Compound & Space group & Method & Transverse sound speed [km/s] \\
\hline
orthorhombic CrRh$_5$ & Cmmm & ML-r2SCAN & 3.62 \\
tetragonal ZrTiPt$_4$Ca$_2$ & P4/mmm & ML-r2SCAN & 1.92 \\